According to an ML model of the study of a defect (r²SCAN+rVV10, against HSE06's band edges), the point defect Sb_{Te} in SnGe7Te8 (#160) (remark: further charges may be stable) has an E_form (mid-gap Fermi level, growth conditions favoring the defect) of 0.2 eV.
According to ML-r²SCAN+rVV10, melt-quenched amorphous La22Sb11Te67 (remark: a learned potential made the glass) has an elastic modulus of 28 GPa.